| crystal | symmetry | system | method | remark | result |
|---|---|---|---|---|---|
| Er2HfS5 | Cmcm, orthorhombic | - | ML-DFT-r2SCAN | - | static relative permittivity 12.9 |
| SrCaSe2(10-14) surface | R-3m, rhombohedral | - | ML-DFT-r2SCAN | - | valence band maximum below the vacuum level 4.82 eV |
| Mg2ZrNi | P4mm, tetragonal | - | ML-DFT-r2SCAN | - | ΔHf -0.12 eV/atom |
| Be7Si3B2C8 | Fdd2 | (131) surface | ML-DFT-r2SCAN | - | valence band maximum below the vacuum level 4.54 eV |
| Ca2TcSnO6 | P21/c | - | ML-DFT-HSE06 | - | predicted band gap Eg 2.88 eV |
| LaAs3O6(100) surface | C2, monoclinic | - | ML-r2SCAN+rVV10 | - | surface formation energy 0.32 J/m^2 |
| 1L-Sb2Te3 contacted by Zn(10-10) | - | - | ML-r2SCAN+rVV10 | - | unrelaxed W_sep 0.45 J/m^2 |
| non-crystalline (HfO2)0.762(Y2O3)0.105(SrO)0.133 | - | - | ML-DFT-r2SCAN | a learned potential made the glass | total dielectric constant (electronic + ionic) 18.0 |
| CaFeF5(10-2) surface | P21/c, monoclinic | - | ML-DFT-r2SCAN | - | ΔE_H* (r2SCAN) -0.14 eV |
| F-43m ZnSe(110) on P-6m2 WC(10-10) | - | - | ML-r2SCAN+rVV10 | this method failed a lab check | work of separation (WoS) 1.03 J/m^2 |
| Ta2NbCo9 | R-3m, rhombohedral | - | ML-DFT-r2SCAN | - | ρ(300 K) 53 micro-ohm cm |
| Ca8Br5NCl8 | P3 | - | ML-r2SCAN+rVV10 | - | modulus of rigidity (G) 18.5 GPa |
| amorphous SiO2/HfO2 interface modified by an oxide layer of 50 at.% La and 50 at.% Ti on a cation basis | - | - | ML-DFT-r2SCAN | a learned potential made the glass; this method failed a lab check; the HfO2 is largely crystalline | gate threshold voltage shift -0.355 V |
| Ge2SeO3 | P3m1 | Ge vacancy | ML-r2SCAN+rVV10 with HSE06 band edges | further charges may be stable | (+/0) charge transition level above the VBM 0.79 eV |
| Nd3AuO6 | P-31m, trigonal | - | ML-DFT-r2SCAN | - | modulus of rigidity (G) 50 GPa |
| amorphous SiO2/Sb3Hf interface | - | - | ML-DFT-r2SCAN | a learned potential made the glass | rigid work of separation 0.15 J/m^2 |
| Li6Ca4TiBeP2N10 | P3m1, trigonal | - | ML-DFT-r2SCAN | - | predicted band gap Eg 1.72 eV |
| P4/mmm CuAu(001) on I-42m Cu2CdGeTe4(001) | - | - | ML-r2SCAN+rVV10 with HSE06 band edges | this method failed a lab check | Schottky barrier Φn 0.19 eV |
| natrotantite (Na2Ta4O11) | - | W replacing Ta (W_Ta), growth conditions giving the lowest defect formation energy | ML-r2SCAN with HSE06 band edges | further charges may be stable | formation energy ΔEf with the Fermi level at the center of the bandgap -0.56 eV |
| MgAl2SiN4 | I-42m | - | ML-DFT-r2SCAN | - | ε∞ (r2SCAN) 4.21 |
| Mo2GaC(0001)/LuRh2(100) | - | - | ML-r2SCAN+rVV10 | this method failed a lab check | work of separation (WoS) 4.57 J/m^2 |
| MnGeSb | Fddd, orthorhombic | - | ML-DFT-r2SCAN | - | ΔHf 0.06 eV/atom |
| C12H14ClN5O2S | P-1 | - | ML-DFT-HSE06 | - | clamped-ion dielectric permittivity ε(∞) 2.94 |
| HfPdCu2(010) surface | Pmmn, orthorhombic | - | ML-DFT-r2SCAN | - | vacuum work function 4.45 eV |